# Machine-learning estimates for possibly hypothetical materials (not calculations)

[ML-r²SCAN] amorphous SiO2/HfO2 with an oxide layer of 75% Sr and 25% Hg (remark: a learned potential made the glass; this method failed a lab check; the HfO2 is largely crystalline): threshold voltage shift = -1.20 V
[ML-r²SCAN] amorphous SiO₂/HfO₂ with a mixed-oxide dipole layer (50% Sn, 50% Yb) (remark: a learned potential made the glass; this method failed a lab check; the HfO2 is largely crystalline): threshold voltage shift = -0.11 V
[ML-r²SCAN] amorphous SiO₂/HfO₂ with a mixed-oxide dipole layer (50% Ba, 50% Sn) (remark: a learned potential made the glass; this method failed a lab check; the HfO2 is largely crystalline): threshold voltage shift = -0.80 V
[ML-r²SCAN] amorphous SiO₂/HfO₂ with a mixed-oxide dipole layer (75% Cs, 25% Mo) (remark: a learned potential made the glass; this method failed a lab check; the HfO2 is largely crystalline): threshold voltage shift = -1.74 V
[ML-r²SCAN] amorphous SiO₂/HfO₂ with a mixed-oxide dipole layer (75% Zr, 25% Te) (remark: a learned potential made the glass; this method failed a lab check; the HfO2 is largely crystalline): threshold voltage shift = -0.31 V
[ML-r²SCAN] amorphous SiO₂/HfO₂ with a mixed-oxide dipole layer (50% Al, 50% Ti) (remark: a learned potential made the glass; this method failed a lab check; the HfO2 is largely crystalline): threshold voltage shift = 0.08 V
[ML-r²SCAN] amorphous SiO2/HfO2 with an oxide layer of 75% Y and 25% Nd (remark: a learned potential made the glass; this method failed a lab check; the HfO2 is largely crystalline): threshold voltage shift = -0.45 V
[ML-r²SCAN] a-SiO₂/a-HfO₂ (oxide layer: 50% Al + 50% Tl, 10.9×10¹⁴ cations/cm²) (remark: a learned potential made the glass; this method failed a lab check; the HfO2 is largely crystalline): threshold voltage shift = -0.73 V
[ML-r²SCAN] amorphous SiO2/HfO2 with an oxide layer of 50% Ba and 50% Pa (remark: a learned potential made the glass; this method failed a lab check; the HfO2 is largely crystalline): threshold voltage shift = -0.69 V
[ML-r²SCAN] amorphous SiO₂/HfO₂ with a mixed-oxide dipole layer (50% Ce, 50% Nb) (remark: a learned potential made the glass; this method failed a lab check; the HfO2 is largely crystalline): threshold voltage shift = -0.44 V
[ML-r²SCAN] amorphous SiO₂/HfO₂ with a mixed-oxide dipole layer (50% Pr, 50% Mg) (remark: a learned potential made the glass; this method failed a lab check; the HfO2 is largely crystalline): threshold voltage shift = -0.51 V
[ML-r²SCAN] amorphous SiO₂/HfO₂ with a mixed-oxide dipole layer (75% Y, 25% Al) (remark: a learned potential made the glass; this method failed a lab check; the HfO2 is largely crystalline): threshold voltage shift = -0.29 V
[ML-r²SCAN] amorphous SiO₂/HfO₂ with a mixed-oxide dipole layer (75% Al, 25% Ta) (remark: a learned potential made the glass; this method failed a lab check; the HfO2 is largely crystalline): threshold voltage shift = 0.15 V
[ML-r²SCAN] amorphous SiO2/HfO2 with an oxide layer of 50% Cs and 50% Ra (remark: a learned potential made the glass; this method failed a lab check; the HfO2 is largely crystalline): threshold voltage shift = -1.80 V
[ML-r²SCAN] amorphous SiO2/HfO2 with an oxide layer of 75% Gd and 25% Nb (remark: a learned potential made the glass; this method failed a lab check; the HfO2 is largely crystalline): threshold voltage shift = -0.30 V
[ML-r²SCAN] amorphous SiO₂/HfO₂ with a mixed-oxide dipole layer (75% Lu, 25% C) (remark: a learned potential made the glass; this method failed a lab check; the HfO2 is largely crystalline): threshold voltage shift = -0.28 V